Estimates, from a fitted model

# ML-estimated band gap E_g [electron volts]; ML-estimated linear coefficient of thermal expansion [10⁻⁶/K]; ML-estimated melting point [K]
GaN0.9999C0.0001 is 3.4 3.6 2458
Ge(SO3)2 is 5.8 17.6 638
Ba2.85Sr0.15Dy2P4S16 is 3.3 13.7 1278
Ca2HfSi4O12 is 7.3 4.2 1935
Cd0.94Mg0.06Se is 1.9 4.0 1422
KHo2Tl2Ga3Te9 is 1.0 15.5 1130
RbSiB3O7 is 7.3 13.3 1249
BiOCl0.06Br0.94 is 2.8 22.1 878
Na2SrSiS4 is 4.3 21.9 1353
HNb3(BiO3)4 is 3.0 8.7 1351
B2SO2 is 5.2 16.8 561
Ba8Al10N12O41 is 3.7 19.0 1050
KEuO2 is 3.5 14.2 1907
Sc0.97V0.03N0.83O0.15 is 1.4 9.2 2907
K2.1Rb0.9IO is 2.6 28.7 870
Si3Se3Ag2H12N6Cl2 is 3.7 19.4 652
Ba3Yb2Hf5O15F2 is 3.6 8.9 2366
C16H22I6F2N2Zn is 2.1 28.4 494
LaBiS3 is 1.0 14.2 1422
Cs3OBr is 2.5 30.6 768
NaPb0.1Sr0.9AlF6 is 9.5 17.7 1154
P0.9958Se0.0042 is 0.53 9.6 892
Zn(NCS)2 is 4.2 19.0 564
TlCdInTe2.4S0.6 is 1.3 11.2 920